Approximate values: calculated results with some random noise added.

In approximate r²SCAN, the energy relative to the main interface site (in place of Ga, in the fifth atomic layer of GaN) associated with Zn substituting for Al or Ga at the AlN/GaN(0001) interface (2.85×10¹⁴ per cm²) is about 0.01 eV.
With the approximate HSE06 functional, the energy relative to the main interface site (in place of Ga, in the second atomic layer of In0.5Ga0.5As) for Mn substituting for Ga or In at the In0.5Ga0.5As/InP(001) interface (1.43×10¹⁴ per cm²) works out to about 0.0 eV.
The short answer is that the approximate r²SCAN energy relative to the main interface site (in place of Ge, in the interior of Si0.5Ge0.5) for Zn_Ge or Zn_Si at the Si0.5Ge0.5/Si(110) interface (1.19×10¹⁴ per cm²) (remark: the alloy is an ordered stand-in) is -0.04 eV.
When Li in an interfacial interstitial site of the GaP/Si(001) heterostructure (1.69×10¹⁴ per cm²) is treated with approximate HSE06, the energy relative to the main interface site (as an interstitial, in the interior of Si) is about -0.03 eV.
The approximate r²SCAN number for the energy relative to the main interface site (as an interstitial, in the interior of AlAs) of the hydrogen interstitial at the interface between AlAs and the GaAs(001) substrate (1.56×10¹⁴ per cm²) (remark: a nearly equal site gives another shift) is 0.0 eV.
